All values below are estimates from a machine-learned model of what the named method would give, not calculations or measurements. Some random noise has been added.

According to estimated DFT-HSE06, the E_bind (neutral defects, > 0 is attractive) for a pair made of substitutional Li on the Ti site and substitutional Sn on the Ti site in rutile titania (P42/mnm) equals 0.3 eV.
The predicted work of separation (relaxed separated slabs minus the joined interface, per unit area, with the impurity on its preferred side) for Ag(111) deposited over 11.5 atoms/nm² of Cl on β-YF3-type YF3(001) (remark: this method failed a lab check: a work of adhesion's change between two substrates), using estimated r²SCAN+rVV10, is 0.4 J m⁻².
The entry for the complex formed when one Na atom in an interstitial position joins the vacancy-centred Al3V cluster in diamond-cubic Ge (Fd-3m) records the estimated DFT-HSE06 attachment energy (one extra neutral interstitial joining a neutral cluster, positive if bound) as 1.3 eV.
Based on estimated DFT-r2SCAN, the solute segregation energy (energy with the dopant at its preferred interface site less that with it in the semiconductor) for an interstitial Li atom at the interface of Si(100) with an overlayer of Mo3Ge (remark: an idealized interface) is estimated at -0.84 eV.
